* In2HfGa (space group Fm-3m, cubic): ML-r²SCAN (remark: without LO-TO splitting) highest zone-center phonon 168 cm⁻¹